Estimates, from a fitted model

# ML-estimated melting point [kelvin]; ML-estimated bulk modulus [GPa]; ML-estimated thermal conductivity k [W/mK]; ML-estimated volume per atom [Å³]
Ru2S3 1600 172 10 15.08
Mg2Sc12As7 2000 87 2.8 20.1
FeSbPt 1300 130 11 18.42
Si2H5C3N2F9 360 13.0 1.8 11.43
MnP2 1400 137 14 13.29
Na8CeO6 1300 58 3.6 14.18
CePt3Al 1800 137 14 17.96
LuO3 1600 124 3.2 11.53
Hf3As4 2100 122 3.8 19.17
SrLi2Mg(VO4)2 1400 79 2.8 12.00
MnRh3 2000 215 48 13.72
CsCo2 800 27.0 8 26.7
Gd57Al13 1300 43.6 4.7 29.7
Bi3Al5O12 1700 121 5.4 12.01
NiI4 620 17.1 1.1 33.9
ScZnSi 1600 98 18 17.06
Tl2FeBr4 640 16.6 0.51 31.5
ClO5 190 8.5 1.9 15.04
GdAu4 1500 121 34 19.15
K0.34Rb0.66Cl 920 17.0 2.1 34.2
Sn2B 850 78 29 19.10
Mg2As 1500 53 6.7 21.2
SbMo2O5F5 660 28.5 1.3 14.58
Sm2As3F15 630 29.2 0.9 14.86